Rough figures, taken from calculations and perturbed at random

With approximate HSE06, we obtain for F on O's site next to a vacancy of Al in θ-Al2O3 a ε(0/-1) measured down from the conduction band edge of 5.09 eV.
Calculations on the nearest-neighbour pair of the W-on-Hf substitution and Y substituting for Zr in Hf0.5Zr0.5O2 in hafnia's polar orthorhombic form, with Hf and Zr in alternate (001) planes with approximate HSE06 yield a ε(-2/-3) − E_V of 5.2 eV.